* crystalline WZr on amorphous Al2O3: ML-r²SCAN (remark: a learned potential made the glass; this method failed a lab check) gate electrode EWF 3.77 eV
* Mn$_7$Al$_2$Cr$_8$B$_7$O$_{33}$ in Pnma, No. 62: ML-r2SCAN+U predicted E$_g$ 2.38 eV
* hexagonal MoSe$_2$(0001) deposited on cubic LuNiSb(100), coincidence cell 3: ML-r2SCAN+rVV10 with HSE06 band edges E$_v$(MoSe$_2$) - E$_v$(LuNiSb) -0.94 eV
* Cd3Cr2Ge3O12 in Ia-3d: ML-r2SCAN+U and HSE06 ε(0) 11.0